Surrogate-model predictions

- beta-Si3N4, v_N-Li_Si pair: surrogate HSE association energy (positive = bound) for (Li_Si–v_N)[1+] from Li_Si[0] + v_N[1+] 3.33 eV